| Crystal | Theory | Remark | Energy of formation from the elements [eV/atom] |
|---|---|---|---|
| amorphous niobium indium zinc oxide (In/(Nb+In+Zn) = 0.43, Zn/(Nb+In+Zn) = 0.12) | ML-r2SCAN+rVV10 | a learned potential made the glass | -2.4 |
| amorphous As23In11Se66 | ML-r2SCAN+rVV10 | a learned potential made the glass | -0.2 |
| a-Te-Sb-Sc-Zr (30 at.% Sb, 26 at.% Sc and 5 at.% Zr, balance Te) | ML-r2SCAN+rVV10 | a learned potential made the glass | -0.6 |
| a-N-La (19 at.% La, balance N) | ML-r2SCAN | a learned potential made the glass | -1.0 |
| amorphous silicon titanium phosphorus oxide (Ti/(Si+Ti+P) = 0.15, P/(Si+Ti+P) = 0.14) | ML-r2SCAN+rVV10 | a learned potential made the glass | -2.9 |
| a-IGZO (In:Ga:Zn = 42:32:26) | ML-r2SCAN+rVV10 | a learned potential made the glass | -1.8 |
| amorphous niobium silicon germanium oxide (Si/(Nb+Si+Ge) = 0.36, Ge/(Nb+Si+Ge) = 0.1) | ML-r2SCAN+rVV10 | a learned potential made the glass | -2.8 |
| amorphous zirconium niobium oxide (Nb/(Zr+Nb) = 0.32) | ML-r2SCAN+rVV10 | a learned potential made the glass | -3.4 |